Estimated by a model fitted to DFT

When tetragonal NbAs(101) grown on hexagonal Re(101̄1) is calculated with ML-estimated r2SCAN+rVV10, the work of separation is 4.36 J/m².
We ran ML-estimated r2SCAN+rVV10 on cubic Mo₃Ge(111) grown on cubic Rb₂PtCl₆(111) (remark: this method failed a lab check: work of separation) and found that its work of separation is 1.7 J/m².
We ran ML-estimated r2SCAN+rVV10 on triclinic HfZrO₄(001) [baddeleyite (001)] grown on cubic Rb₂TeCl₆(100) and found that its work of separation is 0.38 J/m².
When marcasite-type NiSb₂(010) grown on cubic CoGa(110) is calculated with ML-estimated r2SCAN+rVV10, the work of separation is 1.74 J/m².
When fcc Cu(100) grown on spinel ZnAl₂S₄(100) is calculated with ML-estimated r2SCAN+rVV10 (remark: this method failed a lab check: work of separation), the work of separation is 1.39 J/m².
When hexagonal GaN(101̄0) grown on cubic KCl(100) is calculated with ML-estimated r2SCAN+rVV10, the work of separation is 0.42 J/m².
We ran ML-estimated r2SCAN+rVV10 on cubic ScF₃(110) grown on orthorhombic AlInN₂(100) [wurtzite (11-20)] and found that its work of separation is 1.9 J/m².
We ran ML-estimated r2SCAN+rVV10 on Pm-3m LuPd(100) on I4/m Ti5Se4(110) and found that its work of separation is 2.07 J/m².